Estimated by a model fitted to DFT

Crystal  Symmetry  System  Theory  Remark  Result
IGZO (InGaZnO4)  P2/m  lanthanum–lithium complex (LaZn–LiZn), an ordered alloy  surrogate HSE06  -  pairing energy for (La_Zn-Li_Zn)^{1+} from La_Zn^{1+} + Li_Zn^{0} (positive = bound) 0.28 eV
bromellite (beryllium oxide)  -  lanthanum–tantalum complex (LaBe–TaBe)  ML-predicted HSE06  -  pairing energy for (La_Be-Ta_Be)^{1+} from La_Be^{1+} + Ta_Be^{0} (positive = bound) 0.75 eV
rhombohedral lanthanum aluminate  -  Hf_i migration, 2+ charge state  ML-predicted HSE06  -  migration barrier 1.63 eV
w-aluminum nitride  -  lanthanum–chromium complex (La_Al–Cr_i)  estimated HSE06  -  pairing energy for (La_Al-Cr_i)^{2+} from La_Al^{0} + Cr_i^{2+} (positive = bound) 0.49 eV
polar orthorhombic hafnium oxide  Pca21  arsenic–calcium complex (AsO–CaHf)  ML-HSE06  -  pairing energy for Fermi energy at mid-gap (positive = bound) -0.31 eV
anatase (titania)  -  complex of potassium substituting for titanium and manganese substituting for titanium  estimated HSE06  shallow levels aren't counted  (2−/3−) level relative to the valence band maximum 1.82 eV
wurtzite ZnO  P63mc  Ca on Zn's site next to Na on Zn's site  ML-predicted HSE06  shallow levels aren't counted  (0/1−) level relative to the valence band maximum 0.15 eV
zinc-blende SiGe  -  arsenic–phosphorus complex (AsGe–PSi), an ordered alloy  ML-HSE06  -  pairing energy for (As_Ge-P_Si)^{0} from As_Ge^{1+} + P_Si^{1+} + 2 e⁻ (positive = bound) 0.44 eV
SiC  F-43m  Ba migration by the vacancy mechanism, 3C, on Si's site, paired with a vacancy of Si, charge +2  ML-predicted r²SCAN  -  migration barrier 5.29 eV
beta-gallium oxide  -  lithium–gallium complex (Li_Ga–Ga_i)  estimated HSE06  -  pairing energy for Fermi energy at the conduction band edge (positive = bound) 2.92 eV
C54 titanium disilicide  -  V_Si-mediated W_Si diffusion  ML-predicted r²SCAN  -  migration barrier 1.73 eV
ZrSiO4  I41/amd  Ag on Zr's site next to As on O's site  ML-predicted HSE06  shallow levels aren't counted  (5+/4+) level relative to the valence band maximum 0.11 eV
wurtzite gallium nitride  P63mc  magnesium–silicon complex (MgGa–SiN)  surrogate HSE06  shallow levels aren't counted  (5+/4+) level relative to the valence band maximum 0.4 eV
HfZrO4  Pc  Si on Zr's site next to interstitial F, an ordered alloy  ML-HSE06  -  pairing energy for (Si_Zr-F_i)^{2+} from Si_Zr^{1+} + F_i^{1+} (positive = bound) 0.55 eV
alpha-alumina  R-3c  iron–lutetium complex (FeAl–LuAl)  ML-predicted HSE06  shallow levels aren't counted  (1+/0) level relative to the valence band maximum 1.24 eV
ZnS  F-43m  Ta migration by the interstitial mechanism, zinc-blende, charge +1  surrogate r²SCAN  -  migration barrier 1.08 eV